Learned estimates of DFT results for real and hypothetical materials:

Formula & Space group & Functional & Elastic constant (C33) [GPa] \\
\hline
Zn2Au5Al2 & C2/m & ML-r²SCAN & 157 \\
monoclinic magnesium pyroarsenate & #15 & ML-r²SCAN & 163 \\
rhombohedral KCoAs₂F₁₄ & #166 & ML-r²SCAN & 31 \\
tetragonal Sr₅CaMg & #123 & ML-r²SCAN & 21 \\
rhombohedral Sb₂S₂Se & #166 & ML-r²SCAN+rVV10 & 37 \\
tetragonal Li₄HgI₆ & #128 & ML-r²SCAN+rVV10 & 33 \\
CaRuIr2Al4 & R-3m & ML-r²SCAN & 127 \\
monoclinic ScZr₂SrP & #12 & ML-r²SCAN & 101 \\
hexagonal PrRhIn & #189 & ML-r²SCAN & 122 \\
orthorhombic Zr₇Cu₂HgO₂ & #63 & ML-r²SCAN & 232 \\
K2BaSr3Ag18 & R3m & ML-r²SCAN & 76 \\
tetragonal TiCo₂Sb & #123 & ML-r²SCAN & 228 \\
rhombohedral Ca₂OS & #166 & ML-r²SCAN & 146 \\
tetragonal AgPd₂GeSe₄ & #121 & ML-r²SCAN+rVV10 & 82 \\
MnPt2Ir5 & I4/mmm & ML-r²SCAN & 445 \\
hexagonal MgNi₅As₈ & #194 & ML-r²SCAN & 171 \\
NdAl2B2H3N6 & Cc & ML-r²SCAN & 172 \\
GeBiS & Pnna & ML-r²SCAN+rVV10 & 26 \\
triclinic NiFeAs₂O₇ & #1 & ML-r²SCAN+U & 181 \\
HfPtIn & P-62m & ML-r²SCAN & 197 \\
BaPdWO6 & P312 & ML-r²SCAN & 105 \\
tetragonal MgCuRu₄In₂ & #123 & ML-r²SCAN & 214 \\
Ta21Ti8Fe19Ag3 & I4/mcm & ML-r²SCAN & 281 \\
tetragonal CoIr₄In₅ & #123 & ML-r²SCAN & 236 \\